Please note that all values here are machine-learned estimates of the indicated method's results, not actual calculations or measurements. Some random noise has been added.

The value we adopt for the ML-predicted r2SCAN segregation energy per dopant atom of a single P atom replacing Si placed at the Sn-on-Si(110) interface (remark: an idealized interface) is -0.8 eV.
In the case of substitutional F on the O site and Li at an interstitial site in adjacent positions in the crystalline InGaZnO4, with Ga and Zn ordered in rows lattice (remark: all defects neutral), the binding energy from ML-predicted HSE06 is 0.4 eV.
If ML-predicted HSE06 is used for an interstitial W atom attached to the Te3V complex in Ge (Fd-3m) (remark: all defects neutral), the resulting binding energy of the added interstitial is 1.81 eV.
In the case of the In(101)-on-C49-type ZrSi2(001) interface carrying B at an areal density of 7.3 nm^-2 (remark: not checked against measurements), the interfacial work of separation from ML-predicted r2SCAN is about 0.96 J/m2.
In this work, the segregation energy (minimum dopant energy over interface sites minus its energy within the semiconductor) for the B interstitial at an interface site in the NiGa (CsCl type)/Si(111) stack (remark: an idealized interface) at the ML-predicted r2SCAN level is -3.1 eV.
ML-predicted HSE06 neutral complex binding energy for one Sb atom in place of a host C atom as a nearest neighbour of interstitial N in diamond: about 4.28 eV.
In this work, the segregation energy (best interface site versus semiconductor bulk, negative values favour pile-up) for an interstitial Ag atom at the boundary between SiGe(001) and a film of Ni3Si (Cu3Au type) (remark: an idealized interface) at the ML-predicted r2SCAN level is -2.2 eV.
The ML-predicted HSE06 prediction for the pair dissociation energy (energy needed to split the neutral pair into isolated neutral defects) of a pair of adjacent defects in WSe2 (P63/mmc) comprising Zr on the W sublattice and substitutional Al on the W site is 0.74 eV.
For the relaxed film-substrate work of separation of Au(001) bonded to ScB2(10-11) (aluminium diboride structure) with C at an areal density of 5.7 nm^-2 in between (remark: this method has passed no lab check, and failed one on pairs that react), ML-predicted r2SCAN+rVV10 yields 1.6 J/m².
Using ML-predicted HSE06, we find that the association energy (energy released on pairing, with all species neutral) for an interstitial Pt atom taken up by a vacancy on the O sublattice in Y2O3 (Ia-3) is 4.2 eV.
If you need the bulk-to-interface transfer energy (dopant energy at the best interface site minus that in the semiconductor) for amorphous Y0.8Sr0.2O1.4 on Si(001) with an extra Na atom between lattice sites at the interface (remark: an idealized interface; a learned potential made the glass), ML-predicted r2SCAN gives -3.05 eV.
Question: For the H_F substitutional defect and a single Hf interstitial side by side in fluorite CaF2, what is the neutral binding energy (referenced to the two isolated neutral defects, positive if pairing is favoured) in ML-predicted HSE06? Answer: 2.5 eV.
As for an interface between Ni3Ge (Cu3Au type) and Si(001) containing B on the Si sublattice (remark: an idealized interface), the segregation energy with ML-predicted r2SCAN comes out at about -1.12 eV.
The predicted binding energy (energy released when two neutral defects form a neutral pair) for a complex of Sb substituting for Ge and a single Pt atom replacing Ge at nearest-neighbour separation in SiGe, ordered as zinc blende (the real alloy is random), using ML-predicted HSE06, is about 1.0 eV.
For substitutional Ge on the Si site at the plane of contact between BaGe and Si(111) (remark: an idealized interface), the segregation energy per atom (most stable interface position minus a position inside the semiconductor) at the ML-predicted r2SCAN level of theory is -0.5 eV.
